Crystal; Theory; Remark; Young's modulus [GPa]
amorphous (HfO₂)₀.₇₅(TeO₂)₀.₂₅; ML-r2SCAN+rVV10; a learned potential made the glass; 108
amorphous Ge29Ga17Te25Se29; ML-r2SCAN+rVV10; a learned potential made the glass; 30.3
amorphous Fe₆₈Nb₁₆Ta₈B₈; ML-r2SCAN; "a learned potential made the glass; the modulus is about 15% above a fully relaxed glass's"; 145
amorphous Ga12Se88; ML-r2SCAN+rVV10; a learned potential made the glass; 15.3